Estimates only: a machine-learned model predicted what each named method would give, and no value below is a calculation or measurement. Some random noise has been added.

Result for a vacancy decorated with two Sb on adjacent substitutional sites in diamond cubic Si after capturing S at an interstitial site (remark: all defects neutral), ML-estimated HSE06 level, stepwise interstitial binding energy: 3.0 eV.
Within ML-estimated HSE06, the binding energy (positive if they attract) (between neutral defects) for the (Co_Ge + Mn_Ge) complex in Ge comes to 1.2 eV.
Estimated association energy (> 0 is attractive) for neutral pair from neutral constituents for the (Ni_i–Sr_Si) defect complex in Si-I (ML-estimated HSE06): 2.0 eV.
This section concerns a Ru–H defect pair (Ru_i–H_Si) in zinc blende SiGe (chemically ordered alloy), whose Eb (neutral defects, positive means attraction) in ML-estimated HSE06 is about 2.8 eV.
As for a pair made of Cu at the Si position and vanadium at the Si position in zinc-blende Si0.5Ge0.5 (alloy in an ordered configuration), the association energy (neutral defects, positive = bound) with ML-estimated HSE06 comes out at 0.88 eV.
[ML-estimated HSE06] The pair binding energy (> 0 is attractive) for neutral pair from neutral constituents for a pair made of a N dopant on a Si site and a Hf interstitial defect in zinc-blende Si0.5Ge0.5 (alloy with ordered site occupancy) is 2.71 eV.
In this work, the binding energy of the complex (neutral pair from neutral constituents, positive means attraction) for Au on Ge's site next to Mn on Si's site in zinc-blende SiGe (F-43m, an ordered alloy) at the ML-estimated HSE06 level is about 0.69 eV.
The ML-estimated HSE06 result for the binding energy (positive if they attract) (between neutral defects) of As on Ge's site next to Co on Si's site in zinc-blende SiGe (F-43m, an ordered alloy) is 1.8 eV.
Evaluating the trapping energy (energy released when the neutral cluster binds one more neutral interstitial) for the complex formed when the Mn_i defect joins a monovacancy with three P substituted in its first shell in α-germanium with ML-estimated HSE06 gives 4.0 eV.
For an iron atom occupying a germanium lattice site adjacent to a zinc atom occupying a germanium lattice site in zincblende SiGe (F-43m, atomically ordered alloy), we find the ML-estimated HSE06 binding energy E_b (positive if bound) for neutral defects to be about 0.89 eV.
Question: For an extra Ta atom between lattice sites held at a vacancy decorated with four Zn on adjacent substitutional sites in Si-I, what is the trap binding energy (last interstitial only, all species neutral, positive if trapped) in ML-estimated HSE06? Answer: 2.1 eV.
[ML-estimated HSE06] The sequential binding energy (energy with which the preformed neutral cluster holds one further neutral interstitial) for interstitial Al held at a vacancy whose nearest neighbours include one N in α-Ge is 5.5 eV.
The total cluster binding energy that ML-estimated HSE06 assigns to a vacancy with two In and one Te on neighbouring lattice sites in Ge (remark: all defects neutral) is 4.37 eV.
